Ba8InSn2 (C2/m), (20-1) face
functional: ML-r²SCAN
work function: 2.27 eV

zirconium disilicide (ZrSi2) (Pnma), (110) face
functional: ML-r²SCAN
work function: 4.08 eV

Mg7Ag (P4/mmm), (100) face
functional: ML-r²SCAN
work function: 3.65 eV

YTi3Rh (P21/m), (201) surface
functional: ML-r²SCAN
work function: 3.44 eV